A fitted model's guesses for possibly hypothetical materials (not calculations):

With ML-r²SCAN on a learned potential's paths, we obtain for migration of the Al interstitial in AlB31N32 (P-43m, no. 215) (ion charge: 2, path: the easiest) an E_m of 1.86 eV.
Calculations on Ge migration by the interstitial mechanism in Y4Ge3 (I-43d) (path: the easiest) with ML-r²SCAN on a learned potential's paths yield an E_m of 0.68 eV.